Output of a DFT surrogate (not simulated directly)

ML-HSE06 run on melt-quenched amorphous S-Se-As (25 at.% Se and 12 at.% As, balance S) (remark: a learned potential made the glass) finished: predicted band gap excluding tail states = 2.7 eV
ML-r²SCAN+rVV10 with HSE06 band edges run on P31c Ge3N4 (10-10) deposited on P2_1/m TiS3 (001) finished: valence band offset of the film with respect to the substrate = -0.1 eV